Machine-learning estimates for materials that may not exist (not calculations).

| Crystal | Space group | Functional | Ideal solar cell efficiency for a 0.5 μm thick absorber with direct absorption only [%] |
|---|---|---|---|
| AsBrO4Te | P21 | ML-r2SCAN+rVV10 shifted to the HSE06 gap | 0.0 |